Compound  Space group  Functional  Result
Ni$_2$PtGe$_4$  C2/m, No. 12  ML-r²SCAN  plasma frequency 5.0 eV
Zr$_3$MoN$_5$  P$\bar{1}$, No. 2  ML-r²SCAN  plasma frequency 2.3 eV
Zr$_3$AgY$_3$  C2/m, No. 12  ML-r²SCAN  plasma frequency 1.9 eV
Ge$_6$O  P$\bar{3}$1m, No. 162  ML-r²SCAN  plasma frequency 1.0 eV
CeMg$_2$Al$_9$  R$\bar{3}$m, No. 166  ML-r²SCAN  plasma frequency 4.3 eV
Sc$_5$InAl$_2$  I4/mmm, No. 139  ML-r²SCAN, from the Fermi surface  mean plasma frequency 2.6 eV
SnPdIr  P4$_3$22, No. 95  ML-r²SCAN  plasma energy in r2SCAN 3.3 eV
Li$_3$Zr$_{16}$Zn$_{29}$  R32, No. 155  ML-r²SCAN  plasma frequency 1.9 eV
DyZr3N2  C2/m  ML-r²SCAN  plasma energy in r2SCAN 2.5 eV
Pd$_3$Cu  P4/mmm, No. 123  ML-r²SCAN  plasma frequency 6.3 eV
MgNb$_3$Cu$_6$O$_{13}$  P2$_1$/c, No. 14  ML-r²SCAN  plasma frequency 0.5 eV
Ir$_4$CIn$_5$  P4/mmm, No. 123  ML-r²SCAN  plasma frequency 4.7 eV